Values estimated by a neural network for possibly hypothetical materials (not calculations).

SrAl₁₄Ni₄Pd₁₄ in P4/n, no. 85 was studied in ML-DFT (r2SCAN), where its formation energy per atom equals -0.78 eV atom⁻¹.
Within ML-r2SCAN with HSE06 band edges, nitrogen substituting for sulfur (N_S) in CsNa₇Zn₄Ge₄S₁₆ in C2/c, no. 15 (remark: further charges may be stable) is found to have a trap level Et − Ev (0/−1) of 1.08 eV.